Compound  Functional  Remark  Threshold voltage shift [V]
amorphous SiO2/HfO2 with an oxide layer of 75% Eu and 25% Dy  ML-r²SCAN  a learned potential made the glass; this method failed a lab check; the HfO2 is largely crystalline  -0.407
stack with a mixed oxide of boron (50%) and uranium (50%) between amorphous SiO2 and amorphous HfO2  ML-r²SCAN  a learned potential made the glass; this method failed a lab check; the HfO2 is largely crystalline  -0.282
stack with a mixed oxide of boron (50%) and protactinium (50%) between amorphous SiO2 and amorphous HfO2  ML-r²SCAN  a learned potential made the glass; this method failed a lab check; the HfO2 is largely crystalline  -0.238
amorphous SiO2/HfO2 with an oxide layer of 50% Be and 50% Ho, at 10.9×10¹⁴ cations/cm²  ML-r²SCAN  a learned potential made the glass; this method failed a lab check; the HfO2 is largely crystalline  -0.183
a-SiO2/(Yb,Zr)Ox/a-HfO2 (interlayer with Yb:Zr = 50:50 and 3.6×10¹⁴ cations cm⁻²)  ML-r²SCAN  a learned potential made the glass; this method failed a lab check; the HfO2 is largely crystalline  -0.148
stack with a mixed oxide of carbon (75%) and silver (25%) between amorphous SiO2 and amorphous HfO2  ML-r²SCAN  a learned potential made the glass; this method failed a lab check; the HfO2 is largely crystalline  -0.987
stack with a mixed oxide of boron (50%) and technetium (50%) between amorphous SiO2 and amorphous HfO2  ML-r²SCAN  a learned potential made the glass; this method failed a lab check; the HfO2 is largely crystalline  -0.251
stack with a mixed oxide of titanium (75%) and calcium (25%) between amorphous SiO2 and amorphous HfO2  ML-r²SCAN  a learned potential made the glass; this method failed a lab check; the HfO2 is largely crystalline  -0.266
stack with a mixed oxide of gallium (50%) and thulium (50%) between amorphous SiO2 and amorphous HfO2  ML-r²SCAN  a learned potential made the glass; this method failed a lab check; the HfO2 is largely crystalline  -0.078
stack with a mixed oxide of silver (50%) and promethium (50%) between amorphous SiO2 and amorphous HfO2  ML-r²SCAN  a learned potential made the glass; this method failed a lab check; the HfO2 is largely crystalline  -0.860
stack with a mixed oxide of germanium (75%) and lithium (25%) between amorphous SiO2 and amorphous HfO2  ML-r²SCAN  a learned potential made the glass; this method failed a lab check; the HfO2 is largely crystalline  -0.387
stack with a mixed oxide of zirconium (75%) and mercury (25%) between amorphous SiO2 and amorphous HfO2  ML-r²SCAN  a learned potential made the glass; this method failed a lab check; the HfO2 is largely crystalline  -0.457
stack with a mixed oxide of rubidium (75%) and samarium (25%) between amorphous SiO2 and amorphous HfO2  ML-r²SCAN  a learned potential made the glass; this method failed a lab check; the HfO2 is largely crystalline  -1.745
stack with a mixed oxide of indium (50%) and vanadium (50%) between amorphous SiO2 and amorphous HfO2  ML-r²SCAN  a learned potential made the glass; this method failed a lab check; the HfO2 is largely crystalline  -0.144
a-SiO2/(Lu,La)Ox/a-HfO2 (interlayer with Lu:La = 50:50 and 3.6×10¹⁴ cations cm⁻²)  ML-r²SCAN  a learned potential made the glass; this method failed a lab check; the HfO2 is largely crystalline  -0.449
stack with a mixed oxide of barium (75%) and neodymium (25%) between amorphous SiO2 and amorphous HfO2  ML-r²SCAN  a learned potential made the glass; this method failed a lab check; the HfO2 is largely crystalline  -1.200
amorphous SiO2/HfO2 with an oxide layer of 75% Dy and 25% Ho  ML-r²SCAN  a learned potential made the glass; this method failed a lab check; the HfO2 is largely crystalline  -0.374
a-SiO2/(Al,V)Ox/a-HfO2 (interlayer with Al:V = 50:50 and 3.6×10¹⁴ cations cm⁻²)  ML-r²SCAN  a learned potential made the glass; this method failed a lab check; the HfO2 is largely crystalline  0.029
stack with a mixed oxide of molybdenum (75%) and mercury (25%) between amorphous SiO2 and amorphous HfO2  ML-r²SCAN  a learned potential made the glass; this method failed a lab check; the HfO2 is largely crystalline  -0.533
stack with a mixed oxide of lutetium (50%) and ytterbium (50%) between amorphous SiO2 and amorphous HfO2  ML-r²SCAN  a learned potential made the glass; this method failed a lab check; the HfO2 is largely crystalline  -0.262
amorphous SiO2/HfO2 with an oxide layer of 75% Cs and 25% Y  ML-r²SCAN  a learned potential made the glass; this method failed a lab check; the HfO2 is largely crystalline  -1.790
stack with a mixed oxide of zirconium (75%) and strontium (25%) between amorphous SiO2 and amorphous HfO2  ML-r²SCAN  a learned potential made the glass; this method failed a lab check; the HfO2 is largely crystalline  -0.417
stack with a mixed oxide of silver (75%) and indium (25%) between amorphous SiO2 and amorphous HfO2  ML-r²SCAN  a learned potential made the glass; this method failed a lab check; the HfO2 is largely crystalline  -0.812
amorphous SiO2/HfO2 with an oxide layer of 50% Dy and 50% Tl  ML-r²SCAN  a learned potential made the glass; this method failed a lab check; the HfO2 is largely crystalline  -0.796
stack with a mixed oxide of lanthanum (50%) and lithium (50%) between amorphous SiO2 and amorphous HfO2  ML-r²SCAN  a learned potential made the glass; this method failed a lab check; the HfO2 is largely crystalline  -0.793
amorphous SiO2/HfO2 gate stack with AcO_x dipole layer  ML-r²SCAN  a learned potential made the glass; this method failed a lab check; the HfO2 is largely crystalline  -0.599
stack with a mixed oxide of lutetium (50%) and strontium (50%) between amorphous SiO2 and amorphous HfO2  ML-r²SCAN  a learned potential made the glass; this method failed a lab check; the HfO2 is largely crystalline  -0.751
amorphous SiO2/HfO2 with an oxide layer of 75% Dy and 25% Ta  ML-r²SCAN  a learned potential made the glass; this method failed a lab check; the HfO2 is largely crystalline  -0.268
stack with a mixed oxide of dysprosium (50%) and cerium (50%) between amorphous SiO2 and amorphous HfO2  ML-r²SCAN  a learned potential made the glass; this method failed a lab check; the HfO2 is largely crystalline  -0.445
stack with a mixed oxide of gallium (50%) and phosphorus (50%) between amorphous SiO2 and amorphous HfO2  ML-r²SCAN  a learned potential made the glass; this method failed a lab check; the HfO2 is largely crystalline  -0.155
amorphous SiO2/HfO2 with an oxide layer of 50% Ca and 50% Lu  ML-r²SCAN  a learned potential made the glass; this method failed a lab check; the HfO2 is largely crystalline  -0.593
stack with a mixed oxide of lead (75%) and calcium (25%) between amorphous SiO2 and amorphous HfO2  ML-r²SCAN  a learned potential made the glass; this method failed a lab check; the HfO2 is largely crystalline  -0.913